About these data: all values are estimated by a machine-learned model of the named method and are neither calculated nor measured. Some random noise has been added.

Here the interface segregation energy (lowest-energy interface site minus semiconductor bulk site) for the S-on-Si substitution at the NbGe2 (CrSi2 type)/SiGe(110) interface (remark: an idealized interface) is given by ML-predicted r2SCAN as about -2.63 eV.
We consider one Pd atom in an interstitial position at the Si(111) face beneath a layer of Mo3Ge (remark: an idealized interface), for which the ML-predicted r2SCAN interface segregation energy is about -1.9 eV.
Property: energy of segregation (dopant at the optimal interface site minus dopant in the semiconductor); system: substitutional Ga at the TaN/Si(111) interface (remark: an idealized interface); ML-predicted r2SCAN value: -1.1 eV.
If you need the interfacial dopant segregation energy for an interface between Nb and Si(110) containing Pt at an interstitial site (remark: an idealized interface), ML-predicted r2SCAN gives -3.23 eV.
Entry for a substitutional N atom at an interface site in the TiSi/SiGe(110) stack (remark: an idealized interface): ML-predicted r2SCAN best-site segregation energy (interface minus semiconductor interior) = -3.1 eV.
Our ML-predicted r2SCAN estimate of the solute segregation energy (energy with the dopant at its preferred interface site less that with it in the semiconductor) for a single Sb atom replacing Ge at the interface of Ge(111) with an overlayer of VSi2 (remark: an idealized interface) is -1.1 eV.
The ML-predicted r2SCAN functional places the dopant segregation energy (positive if the dopant prefers the semiconductor interior to every interface site) for the amorphous Zr0.7La0.3O1.85/Si(001) interface with a substitutional S atom (remark: an idealized interface; a learned potential made the glass) at about -0.6 eV.
For a single Al atom replacing Si sitting between the Re film and the Si(110) surface (remark: an idealized interface), ML-predicted r2SCAN gives the segregation energy (negative when the best interface site is more stable than a site inside the semiconductor) as -1.5 eV.
Note that the ML-predicted r2SCAN energy of segregation (dopant at the optimal interface site minus dopant in the semiconductor) for a substitutional Mg atom at the Si(110) face beneath a layer of Ir (fcc) (remark: an idealized interface) is -3.67 eV.
If you need the segregation energy (best interface site versus semiconductor bulk, negative values favour pile-up) for the Cr interstitial at the plane of contact between V3Ge (relaxed from COD 1538974) and Ge(110) (remark: an idealized interface), ML-predicted r2SCAN gives about -3.69 eV.
Density functional theory with ML-predicted r2SCAN puts the interface segregation energy for Ag at an interstitial site at the Zr3Si2 (U3Si2 type)/Ge(110) interface (remark: an idealized interface) at -1.53 eV.
Property: segregation energy (best interface site versus semiconductor bulk, negative values favour pile-up); system: one Na atom in an interstitial position at the plane of contact between amorphous Dy0.9Si0.1O1.55 and SiGe(001) (remark: an idealized interface; a learned potential made the glass); ML-predicted r2SCAN value: -3.20 eV.
Based on ML-predicted r2SCAN, the minimum segregation energy (interface minus semiconductor interior, at the most favourable site) for the Au_i defect at the interface that SiGe(110) forms with NbPt2 (remark: an idealized interface) is estimated at -2.65 eV.
Property: energy of segregation (dopant at the optimal interface site minus dopant in the semiconductor); system: an interstitial W atom at an interface site in the Ir2Si/SiGe(110) stack (remark: an idealized interface); ML-predicted r2SCAN value: -2.3 eV.
